Estimates, from a fitted model

# ML-estimated energy gap [eV]
Bi2 Fe1 O6: 1.15
Ge1 In2 K2 Se6 (#9): 2.31
ZnCr0.89Fe1.11O4: 1.93
KV4Rh3O15 (potassium vanadium rhodium oxide): 1.37
Na2PtCl4 (sodium platinum chloride) (#55): 2.10
WI2: 1.91
Br1 Cd1 Cr1 O2: 2.29
Ba0.5Sr0.5O (barium strontium oxide): 4.64
Cu2GeSe2.3S0.7: 1.12
Sm3BS2.95Te0.05O3: 2.47
Cs0.61K0.39F (cesium potassium fluoride): 9.90
C3 F3 O6 Y1: 7.41
Rb2La2GeSe5: 2.14
La3.85Eu0.15PdO7 (lanthanum europium palladium oxide): 1.89
Cs2WF6 (cesium tungsten fluoride): 2.42
Al4 As4 Se1 Zn1: 2.22
Cd1 I4 P6 S8: 2.27
Cu2 Si1 Te3: 0.89
ZnSc2S3.36Se0.64: 1.91
Cl3 Nd4 P1 S3: 2.06
SrIn2Se2.8O1.2: 2.37
AgSc0.9Ga0.1O2 (silver scandium gallium oxide): 3.81
ordered FeAgSnSe0.5S3.5: 1.07
Pb0.91Sr0.09S (lead strontium sulfide): 0.84